ordered Ba0.5Ca2.5Zn2 (No. 123) by ML-r2SCAN meta-GGA → elastic constant (C12) 16 GPa
Y4BiSe3 (No. 65) by ML-r2SCAN+rVV10 → elastic constant (C12) 25 GPa
Na2CeNpCl8 (No. 2) by ML-r2SCAN+rVV10 → elastic constant (C12) 15 GPa
YIrSbPd4 (No. 123) by ML-r2SCAN meta-GGA → elastic constant (C12) 120 GPa
La13Al2InRu (No. 141) by ML-r2SCAN meta-GGA → elastic constant (C12) 28 GPa
ScGaP (No. 198) by ML-r2SCAN meta-GGA → elastic constant (C12) 58 GPa
SrMg2Sn2 (No. 129) by ML-r2SCAN meta-GGA → elastic constant (C12) 31 GPa
Mg4Bi2Te (I-42d) by ML-r2SCAN+rVV10 → elastic constant (C12) 27 GPa